Values estimated by a neural network for materials that may not exist (not first-principles results)

At the ML-r2SCAN level, the (10-11) Rb6TiSiO10 surface (P-62m, No. 189) (from the bulk band edges) shows an E_vac − E_VBM of 3.5 eV.
At the ML-r2SCAN level, intermetallic Ca3W (P4/nmm, No. 129) shows an E_f of 0.1 eV per atom.
At the ML model of a learned potential level, amorphous Se0.47Te0.23Ga0.19Sb0.11 shows a mass density of 5.1 g/cm3.
At the ML model of a dielectric-dependent hybrid with spin–orbit coupling level, a KxAg1−xSbO3 (x = 0.5)/SrHfxSn1−xO3 (x = 0.75) heterostructure on NdGaO3(001) (remark: this method failed a lab check) shows a conduction band step from K0.5Ag0.5SbO3 to SrHf0.75Sn0.25O3 of 3.9 eV.
According to ML-r2SCAN, the (100) Ba6Mg3CaGe4N12 surface (P1, No. 1) has a surface formation energy of 0.9 J m-2.
According to ML-HSE06 with spin-orbit coupling where it matters, over all directions, NaLaSe2 (sodium lanthanum selenide) (C2/c, No. 15) (carriers: electrons) has an electron band mass of 0.6 m_0.
According to ML-r2SCAN, intermetallic La3Ni2RuIn3 (P-62m, No. 189) has an E_f of -0.5 eV per atom.
According to ML-r2SCAN, Ag8SiS6 (Pmn21, No. 31) has an optical dielectric constant calculated with r2SCAN of 7.7.
At the ML-r2SCAN level, Ca3Hg8Pt4O30 (calcium mercury platinum oxide) (P1, No. 1) shows a direction-averaged phonon thermal conductivity of the isotopically pure crystal at room temperature from the Boltzmann transport equation with r2SCAN of 1.9 W/m-K.
At the ML model of a dielectric-dependent hybrid with spin–orbit coupling level, a SrxPb1−xSnO3 (x = 0.5)/SrSnO3 heterostructure on SrTiO3(001) (remark: this method failed a lab check) shows a valence band step from SrSnO3 to Sr0.5Pb0.5SnO3 of 1.4 eV.
According to ML-r2SCAN+rVV10 with HSE06 band edges, an As (01-12) contact to MoS2 monolayer (remark: this method failed a lab check) has an n-SBH of 0.4 eV.
According to ML-r2SCAN, Ca2Ga3Ge (calcium gallium germanide) (P3m1, No. 156) has an E_f of -0.6 eV per atom.
According to ML-HSE06 with spin–orbit coupling, an Al0.25Ga0.75As0.75P0.25/GaP heterostructure on GaAs0.5625P0.4375(110) (remark: this method failed a lab check) has a valence band step from GaP to Al0.25Ga0.75As0.75P0.25 of 0.2 eV.
According to ML-r2SCAN, the (11-23) Y2TeSe2 surface (R-3m, No. 166) has an E_vac − E_VBM of 5.6 eV.
According to ML-r2SCAN, the Zr3W/amorphous ZrO2 interface (remark: a learned potential made the glass) has an unrelaxed work of adhesion of 4.0 J m-2.
At the ML-r2SCAN with HSE06 band edges level, a Co dopant on a Zn site (Co_Zn) in Zn2SeS (R3m, No. 160) (defect formation energy minimized over growth conditions) (remark: further charges may be stable) shows an E_form (E_F at midgap) of 0.1 eV.